Estimates for ideal, clean interfaces

## Cr5B3(101) [I4/mcm]/Cu3NbSe4(110) [P-43m] interface
ML-estimated r2SCAN+rVV10 results
remark: this method failed a lab check: work of separation
interfacial work of separation: 1.94 J/m2

## Ti3Al(10-10) [P63/mmc]/Ca2Ge(100) [Pnma] interface
ML-estimated r2SCAN+rVV10 results
remark: this method failed a lab check: work of separation
interfacial work of separation: 1.89 J/m2